Estimates, from a fitted model

Columns: ML-estimated coefficient of thermal conductivity [W/(cm K)]; ML-estimated Hill shear modulus [GPa]; ML-estimated Debye temperature Θ_D [K]; ML-estimated energy of formation [eV/atom]; ML-estimated melting point [kelvin]
RbSc(WO$_{4}$)$_{2}$: 0.0256 20.7 258 -2.62 1558
Ca$_{3}$ZrGe$_{6}$O$_{17}$: 0.0260 45.9 464 -2.56 1687
NdCo4As12: 0.0367 82 394 -0.40 1398
I41/a LiY0.8Lu0.2F4: 0.0472 35.7 410 -4.05 1099
MgLa$_{2}$S$_{4}$: 0.0151 31.6 294 -2.24 1736
Cs$_{2}$SrPb$_{4}$Br$_{12}$: 0.00239 7.2 114 -1.42 753
Sr$_{2}$Ga$_{2}$O$_{5}$: 0.0339 50 407 -2.70 1882
CuCo$_{1.41}$Si$_{0.59}$S$_{4}$: 0.0239 40.4 375 -0.59 1231
HgH$_{2}$: 0.0290 7.6 134 0.26 302
I4/mcm CsTlI2: 0.00352 5.9 93.6 -1.17 743
cubic Fe$_{0.7}$Cu$_{0.3}$I (F$\bar{4}$3m): 0.0140 10.1 145 -0.31 818
LiYS2: 0.0329 30.9 353 -2.12 1798
NaErTe$_{2}$: 0.0174 20.0 191 -1.47 1573
Mg$_{8}$GeC$_{2}$O$_{14}$: 0.0416 69 666 -2.69 1743
CsFeO2: 0.0313 24.2 283 -1.79 1533
EuGd$_{6}$W$_{2}$O$_{16}$: 0.0148 65 370 -3.37 2158
CuCl$_{1.84}$Br$_{0.16}$: 0.0147 8.0 176 -0.73 578
Er$_{6}$CdBi$_{2}$: 0.0481 33.1 193 -0.60 1706
P63mc In0.99Si0.01Se: 0.061 14.6 173 -0.60 1108
TbLaO$_{3}$: 0.0217 67 399 -3.81 2519
BaSnS3: 0.0102 27.6 269 -1.36 1295
Cu0.88Ag0.1In0.94Ga0.06Te2: 0.0242 19.2 193 -0.32 1026
KSe$_{4}$: 0.0081 7.3 151 -0.44 591
Rh(SiP)$_{3}$: 0.129 84 561 -0.52 1534